Within ML-r2SCAN, Sb3Nb/HfO2 (remark: a learned potential made the glass) is found to have a work of separation with slabs frozen at the interface geometry of 0.33 J/m^2. Ba3Ti/Al2O3 was studied in ML-r2SCAN (remark: a learned potential made the glass), where its work of separation with slabs frozen at the interface geometry equals 2.59 J/m^2. Mg3Ga/ZrO2 was studied in ML-r2SCAN (remark: a learned potential made the glass), where its work of separation with slabs frozen at the interface geometry equals 1.96 J/m^2. Os3Si/HfO2 was studied in ML-r2SCAN (remark: a learned potential made the glass), where its work of separation with slabs frozen at the interface geometry equals 1.94 J/m^2. Zr3W/ZrO2, with 4.5 interfacial O atoms per nm² was studied in ML-r2SCAN (remark: a learned potential made the glass), where its work of separation with slabs frozen at the interface geometry equals 3.75 J/m^2. BiNb/SiO2 was studied in ML-r2SCAN (remark: a learned potential made the glass), where its work of separation with slabs frozen at the interface geometry equals 0.04 J/m^2. Within ML-r2SCAN, crystalline MoTiC2/Al2O3 (remark: a learned potential made the glass) is found to have a work of separation with slabs frozen at the interface geometry of 0.94 J/m^2. Within ML-r2SCAN, Ca3Pt/HfSiO4 (remark: a learned potential made the glass) is found to have a work of separation with slabs frozen at the interface geometry of 2.35 J/m^2. crystalline OsC on amorphous HfO2 with 2 O/nm² between them was studied in ML-r2SCAN (remark: a learned potential made the glass), where its work of separation with slabs frozen at the interface geometry equals 2.48 J/m^2. Within ML-r2SCAN, Mo3Cd/Al2O3 (remark: a learned potential made the glass) is found to have a work of separation with slabs frozen at the interface geometry of 1.01 J/m^2. Ti3Mo on amorphous Al2O3 with 2 O/nm² between them was studied in ML-r2SCAN (remark: a learned potential made the glass), where its work of separation with slabs frozen at the interface geometry equals 3.22 J/m^2. Within ML-r2SCAN, crystalline CdNb on amorphous HfO2 with 7 O/nm² between them (remark: a learned potential made the glass) is found to have a work of separation with slabs frozen at the interface geometry of 2.94 J/m^2. Within ML-r2SCAN, largely disordered Y3Ru/Al2O3, with 2 interfacial O atoms per nm² (remark: a learned potential made the glass) is found to have a work of separation with slabs frozen at the interface geometry of 4.02 J/m^2. Within ML-r2SCAN, crystalline W3HfN4/HfSiO4, with 7 interfacial O atoms per nm² (remark: a learned potential made the glass) is found to have a work of separation with slabs frozen at the interface geometry of 2.65 J/m^2. Within ML-r2SCAN, Mo3Ga/ZrO2 (remark: a learned potential made the glass) is found to have a work of separation with slabs frozen at the interface geometry of 1.81 J/m^2. Within ML-r2SCAN, AlIr on amorphous ZrO2 with 4.5 O/nm² between them (remark: a learned potential made the glass) is found to have a work of separation with slabs frozen at the interface geometry of 4.13 J/m^2. Within ML-r2SCAN, Ni3Ga on amorphous SiO2 (remark: a learned potential made the glass) is found to have a work of separation with slabs frozen at the interface geometry of 0.44 J/m^2. crystalline Tl/Al2O3 was studied in ML-r2SCAN (remark: a learned potential made the glass), where its work of separation with slabs frozen at the interface geometry equals 0.26 J/m^2. Within ML-r2SCAN, crystalline ZrAlN2/Al2O3, with 2 interfacial O atoms per nm² (remark: a learned potential made the glass) is found to have a work of separation with slabs frozen at the interface geometry of 3.31 J/m^2. AlMg/Al2O3, with 2 interfacial O atoms per nm² was studied in ML-r2SCAN (remark: a learned potential made the glass), where its work of separation with slabs frozen at the interface geometry equals 2.16 J/m^2. crystalline Cr3Al/HfO2, with 2 interfacial O atoms per nm² was studied in ML-r2SCAN (remark: a learned potential made the glass), where its work of separation with slabs frozen at the interface geometry equals 2.78 J/m^2. Within ML-r2SCAN, crystalline Ti3In/ZrO2 (remark: a learned potential made the glass) is found to have a work of separation with slabs frozen at the interface geometry of 3.95 J/m^2. Mo3Ta/ZrO2, with 2 interfacial O atoms per nm² was studied in ML-r2SCAN (remark: a learned potential made the glass), where its work of separation with slabs frozen at the interface geometry equals 3.26 J/m^2. Within ML-r2SCAN, crystalline YHfN2/Al2O3, with 4.5 interfacial O atoms per nm² (remark: a learned potential made the glass) is found to have a work of separation with slabs frozen at the interface geometry of 4.54 J/m^2. Within ML-r2SCAN, crystalline VMg on amorphous HfO2 with 4.5 O/nm² between them (remark: a learned potential made the glass) is found to have a work of separation with slabs frozen at the interface geometry of 3.07 J/m^2. crystalline TiN/Al2O3, with 4.5 interfacial O atoms per nm² was studied in ML-r2SCAN (remark: a learned potential made the glass), where its work of separation with slabs frozen at the interface geometry equals 4.01 J/m^2. Within ML-r2SCAN, Ta3Ti/Al2O3, with 4.5 interfacial O atoms per nm² (remark: a learned potential made the glass) is found to have a work of separation with slabs frozen at the interface geometry of 2.53 J/m^2. Ti3Si/SiO2 was studied in ML-r2SCAN (remark: a learned potential made the glass), where its work of separation with slabs frozen at the interface geometry equals 2.31 J/m^2. Zr3Ni/HfO2, with 4.5 interfacial O atoms per nm² was studied in ML-r2SCAN (remark: a learned potential made the glass), where its work of separation with slabs frozen at the interface geometry equals 3.63 J/m^2. GaPb/Al2O3 was studied in ML-r2SCAN (remark: a learned potential made the glass), where its work of separation with slabs frozen at the interface geometry equals 0.32 J/m^2. Within ML-r2SCAN, crystalline NbYN2/ZrO2, with 2 interfacial O atoms per nm² (remark: a learned potential made the glass) is found to have a work of separation with slabs frozen at the interface geometry of 4.11 J/m^2. Within ML-r2SCAN, Ca3Pt/SiO2 (remark: a learned potential made the glass) is found to have a work of separation with slabs frozen at the interface geometry of 2.49 J/m^2.